Surrogate-model predictions

ML-r²SCAN+rVV10 gives the Zr2Ni(101) [I4/mcm]/AuZn(100) [Pm-3m] interface an ideal work of separation of 3.61 J/m^2.
ML-r²SCAN+rVV10 predicts that the Tc(0001) [P63/mmc]/Au2O3(010) [Fdd2] interface (remark: this method failed a lab check: work of separation) has an ideal work of separation of 5.16 J/m^2.
ML-r²SCAN+rVV10 gives the VB(010) [Cmcm]/Ti8Se3(20-1) [C2/m] interface an ideal work of separation of 4.71 J/m^2.
ML-r²SCAN+rVV10 predicts that the VTc(110) [Pm-3m]/CoGa(110) [Pm-3m] interface has an ideal work of separation of 4.33 J/m^2.